Surrogate-model predictions

{"formula": "P63/mmc Tm(0001) on C2/m TaSb2(20-1)", "xc": "estimated r²SCAN+rVV10", "interfacial work of separation [J m-2]": 2.68}
{"formula": "orthorhombic Cu3Sn(021) grown on rutile RuO2(101)", "xc": "estimated r²SCAN+rVV10", "interfacial work of separation [J m-2]": 1.45}
{"formula": "P63/mmc Mg(0001) on I4/mcm Ir3Si(101)", "xc": "estimated r²SCAN+rVV10", "interfacial work of separation [J m-2]": 3.54}
{"formula": "L12 NbIr3(111) grown on cubic ZnS(110)", "xc": "estimated r²SCAN+rVV10", "remark": "this method failed a lab check: work of separation", "interfacial work of separation [J m-2]": 1.82}
{"formula": "body-centered tetragonal In(001) grown on hexagonal NbN(10-12)", "xc": "estimated r²SCAN+rVV10", "interfacial work of separation [J m-2]": 2.63}
{"formula": "tetragonal FePt(101) grown on orthorhombic Cu2GeTe3(010)", "xc": "estimated r²SCAN+rVV10", "interfacial work of separation [J m-2]": 1.56}
{"formula": "cubic CoSi2(110) grown on orthorhombic Rh2O3(010)", "xc": "estimated r²SCAN+rVV10", "remark": "this method failed a lab check: work of separation", "interfacial work of separation [J m-2]": 3.87}
{"formula": "cubic TiRu(100) grown on orthorhombic Nb2B3(111)", "xc": "estimated r²SCAN+rVV10", "interfacial work of separation [J m-2]": 4.32}
{"formula": "fcc Pd(110) grown on orthorhombic AlGaN2(100) [wurtzite (11-20)]", "xc": "estimated r²SCAN+rVV10", "remark": "this method failed a lab check: work of separation", "interfacial work of separation [J m-2]": 2.37}
{"formula": "trigonal Co2AlSi2(0001) grown on AuCu3-type TmIn3(111)", "xc": "estimated r²SCAN+rVV10", "interfacial work of separation [J m-2]": 2.18}
{"formula": "P63/mmc Ti(0001) on Fd-3m PrPt2(110)", "xc": "estimated r²SCAN+rVV10", "interfacial work of separation [J m-2]": 4.22}
{"formula": "cubic PbSe(110) grown on cuprite Cu2O(110)", "xc": "estimated r²SCAN+rVV10", "interfacial work of separation [J m-2]": 1.43}
{"formula": "cubic C(111) grown on orthorhombic SrCaGe(100)", "xc": "estimated r²SCAN+rVV10", "interfacial work of separation [J m-2]": 1.79}
{"formula": "hexagonal Tm(10-11) grown on α-W(110)", "xc": "estimated r²SCAN+rVV10", "interfacial work of separation [J m-2]": 3.7}
{"formula": "cubic CoGa(110) grown on orthorhombic OsP2(010)", "xc": "estimated r²SCAN+rVV10", "remark": "this method failed a lab check: work of separation", "interfacial work of separation [J m-2]": 2.87}
{"formula": "tetragonal Zr3Te(110) grown on cubic ScPd3(100)", "xc": "estimated r²SCAN+rVV10", "interfacial work of separation [J m-2]": 4.34}
{"formula": "rock-salt ThP(100) grown on fcc Au(110)", "xc": "estimated r²SCAN+rVV10", "interfacial work of separation [J m-2]": 2.38}
{"formula": "rhombohedral CaCN2(11-20) grown on trigonal AlPO4(0001)", "xc": "estimated r²SCAN+rVV10", "interfacial work of separation [J m-2]": 1.48}
{"formula": "trigonal NiTe2(0001) grown on cubic Ba3SnO(111)", "xc": "estimated r²SCAN+rVV10", "interfacial work of separation [J m-2]": 1.51}
{"formula": "tetragonal NbPd3(001) grown on hexagonal AuSn(0001)", "xc": "estimated r²SCAN+rVV10", "interfacial work of separation [J m-2]": 2.96}
{"formula": "Pb(001) on Al-ended LiAlO2(101) (γ-LiAlO2 structure)", "xc": "estimated r²SCAN+rVV10", "remark": "this method failed a lab check: a work of adhesion's change between two substrates", "interfacial work of separation [J m-2]": 0.56}
{"formula": "cubic Cu3Au(110) grown on orthorhombic Si2N2O(100)", "xc": "estimated r²SCAN+rVV10", "remark": "this method failed a lab check: work of separation", "interfacial work of separation [J m-2]": 2.24}
{"formula": "K(110) on Ti-ended Ti3SiC2(0001) (312 MAX structure)", "xc": "estimated r²SCAN+rVV10", "remark": "this method has passed no lab check, and failed one on pairs that react", "interfacial work of separation [J m-2]": 0.83}
{"formula": "C15 MgCu2(100) grown on fcc Au(100)", "xc": "estimated r²SCAN+rVV10", "interfacial work of separation [J m-2]": 2.9}